Approximate values from a learned model (not first-principles results).

With ML-r2SCAN, we obtain for K2Sr3LiP3O12 [P-1, No. 2] an estimated energy gap of 5.95 eV.

With ML-r2SCAN, we obtain for Hf3CoPd2Al3 [Pm-3m, No. 221] a G of 67 GPa.

Calculations on cubic ZnCr2O4(110) grown on tetragonal Cs2HgO2(001) with ML-r2SCAN+rVV10 with HSE06 band edges yield a valence band offset E_v(ZnCr2O4) − E_v(Cs2HgO2) of -1.32 eV.

Calculations on a film of LaPt5 on N-terminated diamond(111) with ML-r2SCAN with HSE06 band edges (remark: this method failed a lab check) yield a Schottky barrier height for electrons of 1.23 eV.

Calculations on the junction between KTa0.25Nb0.75O3 and KNbO3, pseudomorphic on SrSn0.5Ti0.5O3(001) with an ML model of a dielectric-dependent hybrid+SOC (remark: this method failed a lab check) yield a valence band offset E_v(KTa0.25Nb0.75O3) − E_v(KNbO3) of -0.06 eV.

Calculations on amorphous Fe37Co27B29Si7 with ML-r2SCAN (remark: a learned potential made the glass; the modulus is about 15% above a fully relaxed glass's) yield a modulus of elasticity of 203 GPa.

With ML-r2SCAN, we obtain for the (113) Pd2AuZn9 surface [P4/mmm, No. 123] a vacuum work function of 4.59 eV.

Calculations on tetragonal Y2Ge2O7(100) on tetragonal ScVO4(100) with ML-r2SCAN+rVV10 (remark: this method failed a lab check) yield a work of separation per unit area of 1.38 J/m².